Surrogate-model predictions

estimated r2SCAN+rVV10 gives a film of tetragonal FePt(001) on cubic TlBr(110) (remark: this method failed a lab check: work of separation) an interfacial work of separation of 1.24 J/m2.

estimated r2SCAN+rVV10 predicts that AgMg(110)/PbF2(111) (fluorite type) (remark: this method failed a lab check: a work of adhesion's change between two substrates) has an interfacial work of separation of 0.98 J/m2.

estimated r2SCAN+rVV10 gives a film of tetragonal CdZnTe2(100) [zincblende (110)] on cubic RbBr(100) an interfacial work of separation of 0.2 J/m2.

estimated r2SCAN+rVV10 predicts that a film of cubic AlP(110) on tetragonal ZnSiAs2(100) has an interfacial work of separation of 0.73 J/m2.

estimated r2SCAN+rVV10 gives Pm-3m ScRh3(110) on Fm-3m Ac(110) an interfacial work of separation of 3.86 J/m2.

estimated r2SCAN+rVV10 gives Pm-3m BaMoO3(100) on R-3m AgInO2(01-12) (remark: this method failed a lab check: work of separation) an interfacial work of separation of 1.44 J/m2.

estimated r2SCAN+rVV10 predicts that Pnma NiSi(001) on P-3m1 TiTe2(0001) has an interfacial work of separation of 0.89 J/m2.

estimated r2SCAN+rVV10 predicts that a film of cubic ScRh3(111) on tetragonal La2Pd2O5(110) (remark: this method failed a lab check: work of separation) has an interfacial work of separation of 2.08 J/m2.